ML-r²SCAN+U gives Sr3Sn2VO9 (R32) a longitudinal wave velocity of 6.76 km s⁻¹.